{"formula": "Al2 Cr1 O8 Ti2", "sg": "Pc", "case": "neutral titanium monovacancy (V_Ti), Ti-rich chemical potentials", "xc": "ML-r²SCAN+U", "formation energy [eV]": 4.18}
{"formula": "Ce2AmN3", "sg": "Immm", "case": "neutral N vacancy, N-rich", "xc": "ML-r²SCAN", "formation energy [eV]": 2.66}
{"formula": "Al1 C2 Se2 Te3", "sg": "P3m1", "case": "neutral selenium monovacancy (V_Se), Se-rich chemical potentials", "xc": "ML-r²SCAN", "formation energy [eV]": 1.54}
{"formula": "LaBO2Se", "sg": "Cmc21", "case": "neutral Se vacancy, Se-rich", "xc": "ML-r²SCAN", "formation energy [eV]": 4.74}
{"formula": "N3 Pb2 Y4", "sg": "R-3m", "case": "neutral nitrogen monovacancy (V_N), N-rich chemical potentials", "xc": "ML-r²SCAN", "formation energy [eV]": 3.97}
{"formula": "CoHf2N2", "sg": "I4/mmm", "case": "neutral N vacancy, N-rich", "xc": "ML-r²SCAN", "formation energy [eV]": 3.64}
{"formula": "BaAuBi2", "sg": "Cmcm", "case": "neutral Bi vacancy, Bi-rich", "xc": "ML-r²SCAN", "formation energy [eV]": 0.38}
{"formula": "RbTlGeSe2S", "sg": "C2/m", "case": "neutral S vacancy, S-rich", "xc": "ML-r²SCAN+rVV10", "formation energy [eV]": 1.78}
{"formula": "B1 C1 Zr2", "sg": "Cmcm", "case": "neutral boron monovacancy (V_B), B-rich chemical potentials", "xc": "ML-r²SCAN", "formation energy [eV]": 2.45}
{"formula": "Al2 Co1 Hf1", "sg": "P4/mmm", "case": "neutral cobalt monovacancy (V_Co), Co-rich chemical potentials", "xc": "ML-r²SCAN", "formation energy [eV]": 1.67}
{"formula": "Ga8 O6 Zr7", "sg": "R-3m", "case": "neutral oxygen monovacancy (V_O), O-rich chemical potentials", "xc": "ML-r²SCAN", "formation energy [eV]": 5.23}
{"formula": "O2 W1", "sg": "P63/mmc", "case": "neutral tungsten monovacancy (V_W), W-rich chemical potentials", "xc": "ML-r²SCAN+rVV10", "formation energy [eV]": 6.13}
{"formula": "LuAlN2", "sg": "Aea2", "case": "neutral N vacancy, N-rich", "xc": "ML-r²SCAN", "formation energy [eV]": 4.33}
{"formula": "Cu1 Ge1 Se3 Y1", "sg": "Cmcm", "case": "neutral selenium monovacancy (V_Se), Se-rich chemical potentials", "xc": "ML-r²SCAN", "formation energy [eV]": 2.71}
{"formula": "C3 O4 Ti8", "sg": "C2/m", "case": "neutral oxygen monovacancy (V_O), O-rich chemical potentials", "xc": "ML-r²SCAN", "formation energy [eV]": 5.19}
{"formula": "Sc2Mo3O12", "sg": "P-421m", "case": "neutral O vacancy, O-rich", "xc": "ML-r²SCAN", "formation energy [eV]": 4.77}
{"formula": "Fe1 Ga4 In2 Ni16 W1", "sg": "P4/m", "case": "neutral gallium monovacancy (V_Ga), Ga-rich chemical potentials", "xc": "ML-r²SCAN", "formation energy [eV]": 2.48}
{"formula": "Au2O in the cuprite structure", "case": "neutral gold monovacancy (V_Au), Au-rich chemical potentials", "xc": "ML-r²SCAN", "formation energy [eV]": 0.44}
{"formula": "Ba3 Mo2 S16 W6", "sg": "P-3m1", "case": "neutral sulfur monovacancy (V_S), S-rich chemical potentials", "xc": "ML-r²SCAN+rVV10", "formation energy [eV]": 3.27}
{"formula": "Pt2 Sb1 Y5", "sg": "I4/mcm", "case": "neutral antimony monovacancy (V_Sb), Sb-rich chemical potentials", "xc": "ML-r²SCAN", "formation energy [eV]": 3.87}
{"formula": "tetragonal double perovskite Cs2AgAuCl6", "case": "neutral cesium monovacancy (V_Cs), Cs-rich chemical potentials", "xc": "ML-r²SCAN+rVV10", "formation energy [eV]": 5.22}
{"formula": "Cd2 Mg2 P2 Se1", "sg": "R-3m", "case": "neutral selenium monovacancy (V_Se), Se-rich chemical potentials", "xc": "ML-r²SCAN", "formation energy [eV]": 3.95}
{"formula": "Al2 Cu3 Gd1", "sg": "Cmmm", "case": "neutral copper monovacancy (V_Cu), Cu-rich chemical potentials", "xc": "ML-r²SCAN", "formation energy [eV]": 1.21}
{"formula": "N5 Ni1 Sb1 Sr2 Ta6", "sg": "P4/mmm", "case": "neutral nitrogen monovacancy (V_N), N-rich chemical potentials", "xc": "ML-r²SCAN", "formation energy [eV]": 3.60}
{"formula": "Ni1 Pb5 Zn2", "sg": "Pmmm", "case": "neutral zinc monovacancy (V_Zn), Zn-rich chemical potentials", "xc": "ML-r²SCAN", "formation energy [eV]": 0.25}
{"formula": "TiS3", "sg": "P21/m", "case": "neutral S vacancy, S-rich", "xc": "ML-r²SCAN+rVV10", "formation energy [eV]": 0.42}
{"formula": "Al4 Mg1 Ni1 O8", "sg": "R3m", "case": "neutral oxygen monovacancy (V_O), O-rich chemical potentials", "xc": "ML-r²SCAN", "formation energy [eV]": 6.21}
{"formula": "Al2 Hg1 S3", "sg": "P-3m1", "case": "neutral mercury monovacancy (V_Hg), Hg-rich chemical potentials", "xc": "ML-r²SCAN", "formation energy [eV]": 0.68}
{"formula": "Ba2 Ca9 Sr1", "sg": "P4/mmm", "case": "neutral calcium monovacancy (V_Ca), Ca-rich chemical potentials", "xc": "ML-r²SCAN", "formation energy [eV]": 0.74}
{"formula": "Pt4 Rh1 V5", "sg": "P4/mmm", "case": "neutral rhodium monovacancy (v_Rh), Rh-rich chemical potentials", "xc": "ML-r²SCAN", "formation energy [eV]": 3.01}
{"formula": "AcOI", "sg": "Imm2", "case": "neutral O vacancy, O-rich", "xc": "ML-r²SCAN", "formation energy [eV]": 6.94}
{"formula": "C2H9N5O7", "sg": "P-1", "case": "neutral oxygen monovacancy (V_O), O-rich chemical potentials", "xc": "ML-r²SCAN", "formation energy [eV]": 0.87}